Estimates, from a fitted model

# ML-estimated volume per atom [Å^3]; ML-estimated enthalpy of formation [eV/atom]; ML-estimated elastic modulus E [GPa]; ML-estimated bulk modulus [GPa]
Nd₃Mg₆Zn₂Ag₉O₂₅, 12.0 -1.66 142 128
K₂Zr₀.₉₅Eu₀.₀₅Si₂O₇, 14.3 -3.14 107 76
Gd₂SnGe₂, 23 -0.79 92 71
SrMn2H16S8Cl6, 16.6 -0.71 19.9 18.0
YbCaAl₂Si₂N₅O₂, 11.8 -2.10 236 151
DyMn0.6Pt1.4, 18.7 -0.96 154 141
NaVO₃NH₃, 10.7 -1.41 43.5 31.3
SH₄NiN₂O₄ (space group P2/c), 9.4 -0.78 49.0 34.9
Cs₃GaO₃ (space group C2/m), 24 -1.82 33.5 34.5
SrAsH₃S₅, 19.6 -0.65 28.7 23.7
VIn7RhO8, 15.0 -1.67 129 125
BaH₄SO₆, 11.4 -1.75 32.9 33.7
SiH₁₄Se₂As₂C₅F₄ (space group Cmce), 12.2 -0.50 11.9 9.7
Nb₂Se₃O₁₄, 14.2 -1.46 67 29.3
RbNaTiF₆ (space group Pbcn), 15.7 -3.41 41.4 27.5
NaAs₂H₅O₈, 11.2 -1.35 39.4 30.4
NH4Mg2(BO3)F2, 8.7 -2.09 86 59
CuLaO(BO₃) (space group Pnma), 11.5 -2.66 141 117
CoH₅C₆PCl (space group P2₁/c), 12.5 -0.01 19.0 13.5
Cd2BO3F, 12.4 -2.06 76 105
Sr₂Ca₂YGaO₇, 14.4 -3.20 149 107
YBi(PO₄)₂, 13.0 -2.66 119 94
CsAg5S3 (space group P42/mnm), 23 -0.39 35.1 40.3
GaHoO₃, 11.6 -3.14 231 188
Ba2Eu2Ti2Zn2O11, 12.9 -3.12 170 132
NiH₄CVO₄, 9.7 -1.24 66 47.9
Al₄BF₆, 12.8 -2.71 68 51
Cs₂TaF₇ (space group P2₁/c), 19.3 -3.38 21.4 16.4
Y₄Si₃, 24 -0.85 117 79
Cs₂LiVSe₄, 33 -1.18 17.4 16.2
C₇H₅Cl₂Se₂Re, 15.1 -0.03 14.4 11.3
TiH₄Ru₄O₁₀, 8.8 -1.32 173 191